Estimates, from a fitted model

ML-estimated smallest direct gap [eV]
(CH<sub>3</sub>NH<sub>3</sub>)<sub>3</sub>Sb<sub>2</sub>I<sub>9</sub> (P6<sub>3</sub>/mmc, No. 194), 2.2
Tl1.9K0.1In2SeS3, 2.4
RbLa2AgSe4, 2.2
O<sub>2</sub>TeTi, 1.6
O<sub>4</sub>STe, 4.4
RbCrO2, 3.5
Al1.23Ga0.77O3 (R-3c), 7.4
La<sub>1.27</sub>Bi<sub>0.73</sub>S<sub>3</sub>, 1.8
O<sub>8</sub>OsV<sub>3</sub>Zn, 1.4
La<sub>0.5</sub>Bi<sub>1.5</sub>S<sub>3</sub>, 1.4
Cd<sub>0.97</sub>Cu<sub>0.03</sub>O (Fm-3m, No. 225), 2.1
As<sub>3</sub>Br<sub>3</sub>Cl<sub>6</sub>GaN<sub>3</sub>, 3.6
As<sub>3</sub>H<sub>10</sub>Li, 4.6
GeS0.15Te0.85, 0.38
MgO<sub>6</sub>Pt<sub>3</sub> (Cmmm, No. 65), 1.3
MnO<sub>3</sub>, 1.4
Ca<sub>3</sub>Mn<sub>1.49</sub>Ru<sub>0.51</sub>O<sub>7</sub>, 1.6
Si<sub>2</sub>Se<sub>2.94</sub>S<sub>0.06</sub>Te, 2.3
I<sub>6</sub>LaNa<sub>3</sub>, 3.9
SnTe<sub>3</sub>Zr, 0.42
Co9Rh8O24, 1.4
As<sub>7</sub>Ba<sub>2</sub>Mg<sub>4</sub>Sm<sub>3</sub>, 1.3
YSe3, 1.5
InKO<sub>2</sub>, 4.4
CS, 4.5
Ag<sub>2</sub>Ca<sub>3</sub>Ge<sub>2</sub>Se<sub>8</sub>, 2.1
Ba0.4Ca0.6TiO3, 3.8
Cd<sub>0.87</sub>Cu<sub>0.13</sub>O, 1.6
K<sub>2</sub>PtSn<sub>2</sub>, 0.67
Cd<sub>2</sub>Si, 1.1
Sn<sub>0.93</sub>In<sub>0.07</sub>S, 1.3
Bi<sub>4</sub>Cs<sub>2</sub>MgN<sub>2</sub>O<sub>13</sub>, 3.7